Surrogate-model predictions

| formula | case | theory | result |
|---|---|---|---|
| Si (silicon) | Cr_i–Cr_i pair | ML-DFT-HSE06 | binding energy Eb (Fermi energy at the conduction band edge, positive = bound) 0.98 eV |
| monoclinic hafnia | migration of the tungsten interstitial, charge state +4 | ML-predicted DFT-HSE06 | migration barrier 2.64 eV |